Machine-learning estimates, not calculations

Compound, Functional, Remark, Work of separation [J/m²]
Ta(110) deposited on caesium chloride-type RuSi(110), ML-r2SCAN+rVV10, "this method has passed no lab check, and failed one on pairs that react", 4.56
film of δ-NbN(100) on RbDyS₂(11-20), ML-r2SCAN+rVV10, this method failed a lab check: work of separation, 0.99
film of TiC(100) on RuAl(111), ML-r2SCAN+rVV10, -, 3.25
film of MoP(10-10) on CuScO₂(10-10), ML-r2SCAN+rVV10, this method failed a lab check: work of separation, 0.75
film of ZrIr₃(100) on Bi₂O₂Se(112), ML-r2SCAN+rVV10, this method failed a lab check: work of separation, 2.43
film of IrGe₄(10-11) on cubic La(111), ML-r2SCAN+rVV10, -, 2.77
film of HoHg(111) on Ni₃C(01-12), ML-r2SCAN+rVV10, -, 3.66
film of ZrS(001) on Pd(111), ML-r2SCAN+rVV10, -, 2.33